Learned estimates of DFT results for possibly hypothetical materials (not first-principles results)

| compound | symmetry | theory | result |
|---|---|---|---|
| LiCo₅Te₈ | F-43m | ML-r2SCAN | plasma energy 1.8 eV |
| calcium metaantimonate(11-22) slab | P6₃/mcm | ML-r2SCAN | E_vac − E_VBM 7.1 eV |
| Sr₄GaBi₄ | P4₂/nmc | ML-r2SCAN+rVV10 | E_form -0.9 eV per atom |
| TiNi(GaO₃)₂ | R-3 | ML-r2SCAN | electron band mass 4 m0 |